Machine-learning estimates, not calculations

With estimated HSE06, we obtain for a K interstitial next to C substituting for O in bixbyite In2O3 a binding energy (positive if they attract) (between neutral defects) of 0.07 eV.
With ML-estimated HSE06, we obtain for interstitial C next to interstitial Cu in C in Fd-3m a binding energy (positive if they attract) (C_i(0) + Cu_i(0) → C_i–Cu_i(0)) of 3.78 eV.
With ML-estimated HSE06, we obtain for I on O's site next to Lu on Hf's site in monoclinic HfO2 in P21/c a binding energy (positive if they attract) (between neutral defects) of 5.29 eV.
Calculations on a F interstitial next to Ge substituting for Si in sinoite (Si2N2O) with ML-estimated HSE06 yield a binding energy (positive if they attract) (Ge_Si(-2) + F_i(-1) → Ge_Si–F_i(-3)) of -0.55 eV.
Calculations on Se substituting for O next to Al substituting for La in A-type La2O3 with surrogate HSE06 yield a binding energy (positive if they attract) (Al_La(+1) + Se_O(+6) + h⁺ → Al_La–Se_O(+8)) of 1.67 eV.
With ML-estimated HSE06, we obtain for a Ni interstitial next to O substituting for As in GaAs a binding energy (positive if they attract) (Fermi level at the conduction band's bottom) of 0.65 eV.
With ML-HSE06, we obtain for a N interstitial next to Si substituting for B in c-BAs a binding energy (positive if they attract) (Si_B(+1) + N_i(-1) → Si_B–N_i(0)) of 0.8 eV.
Calculations on Mg substituting for Si next to Ga substituting for Si in β-Si3N4 with ML-predicted HSE06 yield a binding energy (positive if they attract) (Ga_Si(-1) + Mg_Si(-1) → Ga_Si–Mg_Si(-2)) of -0.34 eV.